According to ML-r²SCAN with HSE06's shift, amorphous 76.4SiO2·12.4La2O3·11.2CaO (remark: a learned potential made the glass; this method failed a lab check) has an estimated band gap energy by the Tauc method of 6.57 eV.
According to ML-r²SCAN+rVV10, Al4BaSn4Sr in P4/nmm has an estimated Eg of 0.00 eV.
At the ML-r²SCAN+rVV10 with HSE06 band edges level, 1L-Sb2Te3 supported on TiTe2 (remark: this method failed a lab check) shows an n-type Schottky barrier of 0.39 eV.
According to ML-r2SCAN, a (21-34)-oriented surface of Ba2Cl3F13 in R-3 has an IP of 7.83 eV.
According to ML-r²SCAN with hybrid band edges, the Si–amorphous Al2Si2O7 interface (remark: a learned potential made the glass; this method failed a lab check) has a ΔEc (insulator relative to the semiconductor) of 2.25 eV.
At the ML-r2SCAN level, amorphous La66Ge22Si12 (remark: a learned potential made the glass) shows an εs of 22.5.
At the ML-r2SCAN level, Ga3N6Ni20 in Fm-3m shows a ΔHf of -0.12 eV atom⁻¹.
At the ML model of a dielectric-dependent hybrid+SOC level, the interface of β-AlGaO3 with β-Ga2O3, coherently strained to (010)-oriented β-Al0.75Ga1.25O3 (remark: this method failed a lab check) shows a conduction band offset (second layer relative to the first layer) of -1.14 eV.